TaLi₇O₆ in P3̄m1, trigonal was studied in ML-r2SCAN, where its electron mass (in the ab plane) equals 1.52 m_e.

Within ML-r2SCAN, Ag₂SrCaS₂F₂ in P4mm, tetragonal is found to have an electron mass (in the ab plane) of 0.36 m_e.

HfSc₃K₃S₈ in R3̄m, rhombohedral was studied in ML-r2SCAN, where its electron mass (in the ab plane) equals 0.62 m_e.

Within ML-r2SCAN, Ga₂Mn₂Sm₆Se₇S₇ in P6₃, hexagonal is found to have an electron mass (in the ab plane) of 6.4 m_e.

Cs₃CaCu₂S₇C₇N₇ in I4̄2m, tetragonal was studied in ML-r2SCAN, where its electron mass (in the ab plane) equals 2.9 m_e.

Within ML-r2SCAN+rVV10, Rb4AuPoBr in I4mm is found to have an electron mass (in the ab plane) of 0.34 m_e.

Within ML-r2SCAN, Mg2YBiO6 in R-3 is found to have an electron mass (in the ab plane) of 0.63 m_e.

Within ML-r2SCAN, Mg₅As₃O₁₂Cl in P6₃/m, hexagonal is found to have an electron mass (in the ab plane) of 0.45 m_e.

Within ML-r2SCAN, V₃SbP₆O₂₄ in R3, rhombohedral is found to have an electron mass (in the ab plane) of 11.4 m_e.

Within ML-r2SCAN, Hf₂ThPbO₈ in R3̄, rhombohedral is found to have an electron mass (in the ab plane) of 0.97 m_e.

KSb4O6Br in P6/mmm was studied in ML-r2SCAN+rVV10, where its electron mass (in the ab plane) equals 0.59 m_e.

Within ML-r2SCAN+rVV10, ZnK₂Rb₂Sb₂ in R3̄m, rhombohedral is found to have an electron mass (in the ab plane) of 0.281 m_e.

FrCsO in P4/nmm was studied in ML-r2SCAN, where its electron mass (in the ab plane) equals 0.32 m_e.

YTaS4 in I41/amd was studied in ML-r2SCAN+rVV10, where its electron mass (in the ab plane) equals 0.83 m_e.

Within ML-r2SCAN+rVV10, NbCsNa₂Te₄ in I4̄2m, tetragonal is found to have an electron mass (in the ab plane) of 0.96 m_e.

Mo₂Mg₄LiH₁₃ in P6₃/mmc, hexagonal was studied in ML-r2SCAN, where its electron mass (in the ab plane) equals 1.28 m_e.

Within ML-r2SCAN, B in R-3m is found to have an electron mass (in the ab plane) of 0.64 m_e.

Hf₃K₂OF₁₂ in R3̄m, rhombohedral was studied in ML-r2SCAN, where its electron mass (in the ab plane) equals 20.5 m_e.

Bi₅Ni₅Co₅Nb₈Sb₅ in I4̄, tetragonal was studied in ML-r2SCAN, where its electron mass (in the ab plane) equals 1.79 m_e.

Within ML-r2SCAN+rVV10, InKBrCl in P4mm, tetragonal is found to have an electron mass (in the ab plane) of 0.279 m_e.

ZrF₄ in I4/mmm, tetragonal was studied in ML-r2SCAN+rVV10, where its electron mass (in the ab plane) equals 1.11 m_e.

Within ML-r2SCAN, Gd₂SrNa₇B₁₅O₃₀ in R32, rhombohedral is found to have an electron mass (in the ab plane) of 0.84 m_e.

MnLi₂Cl₆ in R3̄, rhombohedral was studied in ML-r2SCAN+U+rVV10, where its electron mass (in the ab plane) equals 3.7 m_e.

Cr₂NiBaO₈ in R3̄, rhombohedral was studied in ML-r2SCAN+U, where its electron mass (in the ab plane) equals 6.9 m_e.

SnIn₂F₈ in P3̄m1, trigonal was studied in ML-r2SCAN, where its electron mass (in the ab plane) equals 0.70 m_e.

Within ML-r2SCAN+rVV10, BiGeTe3 in R-3 is found to have an electron mass (in the ab plane) of 0.119 m_e.

MnLiTeF₇ in R3̄, rhombohedral was studied in ML-r2SCAN, where its electron mass (in the ab plane) equals 3.9 m_e.

WBe₂MgN₄ in I4̄2m, tetragonal was studied in ML-r2SCAN+rVV10, where its electron mass (in the ab plane) equals 0.63 m_e.

Cd₃Ba₁₁P₈H₄ in P4/nmm, tetragonal was studied in ML-r2SCAN+rVV10, where its electron mass (in the ab plane) equals 0.55 m_e.

Ra₂BaP₂ in P3̄m1, trigonal was studied in ML-r2SCAN+rVV10, where its electron mass (in the ab plane) equals 0.35 m_e.

Tl₃SI in R3, rhombohedral was studied in ML-r2SCAN, where its electron mass (in the ab plane) equals 0.70 m_e.

Within ML-r2SCAN, AlBa₃N₃ in P6₃/m, hexagonal is found to have an electron mass (in the ab plane) of 0.45 m_e.